Approximate values: calculated results with some random noise added.

If approximate HSE is used for Al at the Hf position (AlHf) in ordered Hf0.5Zr0.5O2 (Pc, #7, ordered alloy structure) (remark: the host may rearrange around Al_Hf(+1)), the resulting transition level below conduction band (+1/0) is about 4.70 eV.
For V_Au-mediated Nb_Au diffusion in fcc gold, the approximate r²SCAN solute-vacancy binding energy (positive if they attract) is about 0.07 eV.
Going by approximate HSE, the migration barrier (in all three dimensions) for V_Y-mediated La_Y diffusion in bixbyite yttrium(III) oxide (-3 charge state) should be about 2.7 eV.
For the valence offset (film less substrate) of P4/nmm WO3(001) on R-3m Sb2Te3(0001), approximate r²SCAN+rVV10 with HSE06 band edges yields about -2.65 eV.
According to approximate r²SCAN, the segregation energy per defect for a Σ19(116) grain boundary in Cu, second form, with C in hole 3 and C for its roomy atom and its tight atom taken out equals about -1.61 eV.
If you need the segregation energy (from the interior of GaAs) for Al incorporated on Ga or In sites at the In0.5Ga0.5P/GaAs(001) heterojunction interface (incorporated dose: 1.56x10^14 at/cm2), approximate r²SCAN gives -0.1 eV.
When Be on Ga's site next to S on O's site in β-Ga2O3 (C2/m) is treated with approximate HSE, the metastable transition level below conduction band (+2/+1) is about 2.9 eV.
At the approximate r²SCAN level, the transition level above valence band (+3/+2) for the C–vacancy complex (CO–VO) in hafnium dioxide (Pca21, #29) is about 1.73 eV.
The short answer is that the approximate r²SCAN+rVV10 with HSE06 band edges valence offset (film less substrate) for I4/mmm Ca2ZnN2(001) on a Pnma SrZrO3(101) substrate is about 1.74 eV.
Applied to the Ca–O complex (CaAl–ON) in w-aluminium nitride, approximate HSE gives the binding energy (positive if they attract) (between neutral defects) as about 5.65 eV.
For the unrelaxed work of separation of ML GaTe on a Rh(111) electrode, approximate r²SCAN+rVV10 yields 1.50 J/m².
The approximate r²SCAN value of the segregation energy (from the interior of Si0.5Ge0.5) for thallium replacing germanium or silicon at the interface of Si0.5Ge0.5 grown on (001)-oriented germanium (incorporated dose: 1.55x10^14 at/cm2) (remark: the alloy is an ordered stand-in) is -0.13 eV.
The approximate r²SCAN number for the migration barrier (in all three dimensions) of Co migration by the interstitial mechanism in InP (F-43m, zinc-blende, charge +1, unpaired electrons: 2) (remark: The search reached its limit of time before it had tried every likely hop, so a lower path is likelier than usual) is about 0.5 eV.
Method: approximate r²SCAN; property: segregation energy per defect; structure: a (10-11) grain boundary in Ru with its roomy atom taken out and its tight atom taken out; value: about -2.3 eV.
For YOBr on SnSe2 (remark: this method failed a lab check: barrier for holes), we find the approximate r²SCAN+rVV10 with HSE06 band edges hole barrier from the lower sheet into the upper to be 1.9 eV.
In the case of the C–O complex (C_N–O_i) in beta-trisilicon tetranitride (P63/m, #176), the binding energy (positive if they attract) (C_N(0) + O_i(0) → C_N–O_i(0)) from approximate r²SCAN is about 1.48 eV.
